Machine-learning estimates for real and hypothetical materials (not calculations)

With ML-r²SCAN, against HSE06's band edges, we obtain for an Au<sub>i</sub> center in FeGaO<sub>4</sub>Zn (Imma, #74) a defect's deepest level, from the nearer band edge of 1.06 eV.
Calculations on an O<sub>Se</sub> center in PbSe<sub>4</sub>Sr<sub>3</sub> (I-43m, #217) with ML-r²SCAN+rVV10, against HSE06's band edges yield a defect's deepest level, from the nearer band edge of 0.51 eV.